RbGdZnSe3 (Cmcm), at 300 K / ML-r2SCAN / median mean free path Λ of thermal energy carriers: 13.1 nm